{"compound": "K6Ir2O9", "space_group": "Cm", "method": "ML-DFT (r2SCAN)", "electron effective mass [m₀]": 19.6}
{"compound": "Hf3Cr2MoN6", "space_group": "C2/c", "method": "ML-DFT (r2SCAN)", "enthalpy of formation [eV/atom]": -1.29}
{"compound": "KAu(SO4)2", "space_group": "C2/c", "method": "ML-hybrid DFT (HSE06)", "electronic dielectric constant": 2.90}
{"compound": "amorphous 55.6HfO2·37.4ZrO2·7Sc2O3", "method": "ML-r²SCAN+rVV10", "remark": "a learned potential made the glass", "modulus of elasticity [GPa]": 145}
{"compound": "cubic antiperovskite Sr3AsN", "method": "ML-GW (G0W0 from r²SCAN)", "predicted band gap Eg [eV]": 1.40}
{"compound": "Na2CaAg2P4PdO14", "space_group": "Pmn2_1", "method": "ML-DFT (r2SCAN)", "hole effective mass mp* [m₀]": 4.7}
{"compound": "Y2Bi12GeRuO24", "space_group": "R-3", "method": "ML-hybrid DFT (HSE06)", "predicted band gap Eg [eV]": 2.05}
{"compound": "C16H12O5", "space_group": "P-1", "method": "ML-DFT (r2SCAN)", "orientation-averaged linear expansion coefficient α(300 K) [10⁻⁶/K]": 19.8}